6H-SiC(000-1) with a lanthanum monosilicide overlayer by ML-DFT-r2SCAN -> specific interfacial energy 1.8 J m-2
Pt3Ga/amorphous hafnium oxide by ML-DFT-r2SCAN (remark: a learned potential made the glass; this method failed a lab check) -> WF_eff 4.8 eV
Mo(110) on CoSi2(110) (fluorite structure) by ML-r²SCAN+rVV10 (remark: this method failed a lab check) -> work of separation W_sep 4.7 J m-2
YGaTeO6 (P312) by ML-DFT-r2SCAN -> mh* 6 m_e
YCo5(0001) (P6/mmm) deposited on praseodymium(0001) (P63/mmc) by ML-r²SCAN+rVV10 (remark: this method failed a lab check) -> work of separation W_sep 3.5 J m-2
Hf9Zr2TiSi12 (Pm) by ML-DFT-r2SCAN -> modulus of rigidity (G) 99 GPa
GaAs1−xSbx (x = 0.5)–GaAs1−xSbx (x = 0.625) heterointerface (substrate: In0.375Al0.625As(001)) by ML-HSE06 with spin–orbit coupling (remark: this method failed a lab check) -> VBO (GaAs0.5Sb0.5 − GaAs0.375Sb0.625) -0.2 eV
In0.1875Al0.375Ga0.4375As/In0.5625Al0.4375As on InAs(001) by ML-HSE06 with spin–orbit coupling (remark: this method failed a lab check) -> VBO (In0.1875Al0.375Ga0.4375As − In0.5625Al0.4375As) 0.2 eV